Task: estimate the ML-r²SCAN+rVV10 with HSE06 band edges result for Pm-3m TmAu(100) on P42/mbc PdSe(100) (remark: this method failed a lab check; 4f levels left out).
Answer: φ_Bn 0.06 eV

Task: estimate the ML-r2SCAN result for the (121) surface of Sr2ScSi2 in Immm.
Answer: vacuum work function 2.94 eV

Q: What does ML-r²SCAN+rVV10 give for the (110) surface of AcSiSe4O5F21 in I-4?
A: The ionization potential (IP) is 9.90 eV.

Task: estimate the ML-r2SCAN result for Gd3BiB6O15 in Pmn21 (remark: without LO-TO splitting).
Answer: highest phonon wavenumber at q = 0 (without LO–TO splitting) 1350 1/cm

Q: What does ML-r2SCAN give for the (10-1) surface of YSiBO5 in C2/c?
A: The surface energy σ is 0.87 J m⁻².

Q: What does ML-r²SCAN+rVV10 with HSE06 band edges give for Pb(111) deposited on Ta2O5(111)?
A: The φ_Bn is 0.88 eV.

Task: estimate the ML-PBEsol result for TiPt2Au in Pmmn.
Answer: room-temperature resistivity 18.8 μΩ cm

Task: estimate the ML-r²SCAN+rVV10 with HSE06 band edges result for Y on Cd's site in CdTe in F-43m (remark: further charges may be stable).
Answer: (+/0) level relative to the valence band maximum 1.57 eV

Task: estimate the ML-r²SCANh result for KSr2OsO5 (potassium strontium osmium oxide) in P2_12_12.
Answer: low-frequency dielectric constant 12.8

Task: estimate the ML-r2SCAN result for intermetallic TiNb3Al4 in Pmn2_1.
Answer: modulus of elasticity in shear 71 GPa

Task: estimate the ML-HSE06 result for the (001) surface of BiTaS4 in P-1 (from the bulk band edges).
Answer: ionization potential (IP) 6.50 eV

Task: estimate the ML-r²SCAN+rVV10 result for TlPbPO4 in P2_1/m.
Answer: electron band mass 0.69 m₀

Q: What does ML-r²SCAN with HSE06 band edges give for ZrGe2/GaSb(110) (remark: this method failed a lab check)?
A: The φ_Bn is 0.33 eV.

Task: estimate the ML-HSE06+SOC result for the In0.375Ga0.625As0.75P0.25/In0.5Al0.5As0.3125P0.6875 heterojunction (substrate: InP(001)) (remark: this method failed a lab check).
Answer: E_c(In0.5Al0.5As0.3125P0.6875) - E_c(In0.375Ga0.625As0.75P0.25) 0.60 eV

Q: What does ML-r²SCAN+rVV10 give for amorphous W15Se59S26 (remark: a learned potential made the glass)?
A: The formation energy is -0.23 eV per atom.

Task: estimate the ML-r2SCAN result for the (121) face of Y3AlN4 (yttrium aluminum nitride) in P2/c (from the bulk band edges).
Answer: ionization potential (IP) 3.36 eV

Q: What does ML-r²SCAN+rVV10 give for amorphous Ta46La32Fe11Ga11 oxide (remark: a learned potential made the glass)?
A: The mass per unit volume is 6.99 g/cm³.

Task: estimate the ML-r²SCAN+rVV10 result for Li2Pb3Br8 in C2/m.
Answer: effective mass (holes) 1.43 m₀

Q: What does ML-r²SCAN with HSE06's shift give for amorphous Lu53Ca47 oxynitride with 12% N (remark: a learned potential made the glass; this method failed a lab check)?
A: The predicted Tauc bandgap E_g is 3.54 eV.

Task: estimate the ML-r²SCAN+rVV10 with HSE06 band edges result for InGaSb2(001) (P-4m2) [zincblende (100)] with an Au(110) (Fm-3m) overlayer (remark: this method failed a lab check).
Answer: φ_Bn 0.11 eV

Q: What does ML-HSE06 give for H(i) in SrPtS2 (strontium platinum sulfide) in Cmcm (remark: further charges may be stable)?
A: The (0/-) level relative to the valence band maximum is 1.15 eV.

Q: What does ML-r2SCAN give for the (111) face of intermetallic MgIrAl2 in Cmcm?
A: The vacuum work function is 3.97 eV.

Q: What does ML-HSE06 give for RaTiO3 (radium titanium oxide) in P4mm?
A: The predicted electronic band gap is 3.36 eV.

Q: What does ML-r²SCAN+rVV10 give for ordered Rb2Na0.5Li0.5Sb in Cm?
A: The modulus of elasticity in shear is 6.7 GPa.

Q: What does ML-r²SCAN+rVV10 with HSE06 band edges give for Au on K's site in K2AuP in Cmcm (remark: further charges may be stable)?
A: The (0/-) level relative to the valence band maximum is 1.34 eV.

Task: estimate the ML-r2SCAN result for Ba35ZnO36 (barium zinc oxide) in Cm.
Answer: effective mass (holes) 2.39 m₀

Q: What does ML-HSE06 give for the (10-10) face of SrHf4(TaO4)6 in P-6m2 (from the bulk band edges)?
A: The ionization potential (IP) is 8.42 eV.

Q: What does ML-r²SCAN+rVV10 give for ZrSiGe14H14O6 in Amm2?
A: The effective mass (holes) is 0.77 m₀.

Task: estimate the ML-r²SCAN with HSE06 band edges result for TaNi2/Si(100) (remark: this method failed a lab check).
Answer: φ_Bn 0.53 eV

Task: estimate the ML-r2SCAN result for intermetallic HfCu4Ga in C2/m.
Answer: K_0 147 GPa

Q: What does ML-r²SCAN+rVV10 with HSE06 band edges give for the Ca2Ge(011) (Pnma)/ZnTe(110) (F-43m) interface?
A: The E_v(Ca2Ge) - E_v(ZnTe) is 1.04 eV.

Q: What does ML-r²SCAN+rVV10 with HSE06 band edges give for Be2C(111) (Fm-3m) with a TaRu(111) (P4/mmm) overlayer (remark: this method failed a lab check)?
A: The φ_Bn is 1.14 eV.